| Formula | Symmetry | Method | m*_pol (electron) [m_e] |
|---|---|---|---|
| Ag2TlAlSe4 | I-4 | ML-r2SCAN+rVV10 and r2SCAN | 0.091 |